Surrogate-model predictions

film of NbRuSb(100) on RbLaS2(10-14); surrogate r2SCAN+rVV10; W_sep 1.3 J m-2
film of AuSn(10-10) on Nb5Se4(110); surrogate r2SCAN+rVV10; W_sep 1 J m-2
film of VTc(110) on ThCl4(100); surrogate r2SCAN+rVV10 (remark: this method failed a lab check: work of separation); W_sep 0.48 J m-2
I-42m V3S(110) on Pnnm CaBr2(010); surrogate r2SCAN+rVV10 (remark: this method failed a lab check: work of separation); W_sep 0.76 J m-2
Im-3m Ta(110) on R-3m AgScO2(0001); surrogate r2SCAN+rVV10 (remark: this method failed a lab check: work of separation); W_sep 2.49 J m-2
film of Cu3NbSe4(110) on MgAl2O4(110); surrogate r2SCAN+rVV10; W_sep 0.99 J m-2
film of Lu2WO6(001) on AlSb(110); surrogate r2SCAN+rVV10; W_sep 0.82 J m-2
film of Pd3S(001) on Mo2GaC(0001); surrogate r2SCAN+rVV10; W_sep 3.61 J m-2
film of Zr5Te4(110) on RhSi(110); surrogate r2SCAN+rVV10; W_sep 1.27 J m-2
film of TiAl3(001) on Co2Si(001); surrogate r2SCAN+rVV10; W_sep 4.06 J m-2
film of Pb2ZrTiO6(110) [perovskite (100)] on PrBr3(10-11); surrogate r2SCAN+rVV10; W_sep 0.44 J m-2
I41md NbAs(001) on R-3m PdCoO2(01-15); surrogate r2SCAN+rVV10; W_sep 3.98 J m-2
Pm-3m ScAl3(100) on Fm-3m TbAs(100); surrogate r2SCAN+rVV10; W_sep 1.79 J m-2
R-3m AgScO2(01-12) on P42/mnm NiF2(110); surrogate r2SCAN+rVV10; W_sep 1.45 J m-2
Fm-3m NaCl(100) on Immm LiC(011); surrogate r2SCAN+rVV10; W_sep 0.29 J m-2
film of Ir2P(110) on Mg2Sn(110); surrogate r2SCAN+rVV10 (remark: this method failed a lab check: work of separation); W_sep 2.55 J m-2